Surrogate-model predictions

crystal & functional & remark & result \\
\hline
TaTe2 (20-1) on a La2SiO5 (10-1) substrate & ML-r²SCAN+rVV10 & this method failed a lab check: work of separation & work of separation per unit area 0.45 J m⁻² \\
Pnma SrV2O6(100) on P-3m1 SrMg2N2(0001) & ML-r²SCAN+rVV10 & - & work of separation per unit area 0.57 J m⁻² \\
Cu3Al (001) on a CuTe (001) substrate & ML-r²SCAN+rVV10 & - & work of separation per unit area 0.78 J m⁻² \\
Pm-3m YbIn(111) on R-3m Bi(01-15) & ML-r²SCAN+rVV10 & - & work of separation per unit area 1.3 J m⁻² \\
Sc (0001)/Mo2N (001) interface & ML-r²SCAN+rVV10 & this method has passed no lab check, and failed one on pairs that react & interface separation energy 3.82 J m⁻² \\
CdSnAs2 (101) on a SnS (100) substrate & ML-r²SCAN+rVV10 & - & work of separation per unit area 0.28 J m⁻² \\
Ga4GeO8 (001) on a TlF3 (010) substrate & ML-r²SCAN+rVV10 & - & work of separation per unit area 1.28 J m⁻² \\
Cd (0001)/Mo-terminated Mo3Si (110) interface & ML-r²SCAN+rVV10 & this method has passed no lab check, and failed one on pairs that react & interface separation energy 2.7 J m⁻² \\
Fm-3m Al(100) on I-42m Ag2ZnSnS4(001) & ML-r²SCAN+rVV10 & this method failed a lab check: work of separation & work of separation per unit area 1.01 J m⁻² \\
WB (001) on a NaF (100) substrate & ML-r²SCAN+rVV10 & this method failed a lab check: work of separation & work of separation per unit area 0.71 J m⁻² \\
ZrRu (100) on a PrPt2 (111) substrate & ML-r²SCAN+rVV10 & - & work of separation per unit area 3.88 J m⁻² \\
Ir2Si (001) on a Co2FeSi (111) substrate & ML-r²SCAN+rVV10 & - & work of separation per unit area 4.29 J m⁻² \\
Rh (001)/Mo-terminated MoB2 (0001) interface & ML-r²SCAN+rVV10 & this method has passed no lab check, and failed one on pairs that react & interface separation energy 6.06 J m⁻² \\
Fm-3m ScSb(100) on I-4 ZnIn2Se4(100) & ML-r²SCAN+rVV10 & this method failed a lab check: work of separation & work of separation per unit area 0.45 J m⁻² \\
CuInSe2 (101) on a Ba2ZnSb2 (011) substrate & ML-r²SCAN+rVV10 & - & work of separation per unit area 0.81 J m⁻² \\
Fm-3m TiC(100) on I-42d CuInSe2(101) & ML-r²SCAN+rVV10 & this method failed a lab check: work of separation & work of separation per unit area 0.84 J m⁻² \\
Ag (111)/IrO2 (101) interface & ML-r²SCAN+rVV10 & this method has passed no lab check, and failed one on pairs that react & interface separation energy 1.48 J m⁻² \\
NdTe (100) on an YbIn (110) substrate & ML-r²SCAN+rVV10 & - & work of separation per unit area 1.08 J m⁻² \\
Ba(110) on BaF2(111) (fluorite structure) & ML-r²SCAN+rVV10 & this method failed a lab check: a work of adhesion's change between two substrates & interface separation energy 0.44 J m⁻² \\
Y2Ti2O7 (110) on an InGaP2 (100) [zincblende (110)] substrate & ML-r²SCAN+rVV10 & - & work of separation per unit area 0.63 J m⁻² \\
Ir3Si4 (100) on an Ag (100) substrate & ML-r²SCAN+rVV10 & - & work of separation per unit area 2.28 J m⁻² \\
MoC (10-10) on a ScTe (10-13) substrate & ML-r²SCAN+rVV10 & - & work of separation per unit area 3.14 J m⁻² \\
NbIr3 (100) on a LiPd (0001) substrate & ML-r²SCAN+rVV10 & - & work of separation per unit area 4.1 J m⁻² \\
CoSi (100) on a BaO2 (001) substrate & ML-r²SCAN+rVV10 & this method failed a lab check: work of separation & work of separation per unit area 1.96 J m⁻² \\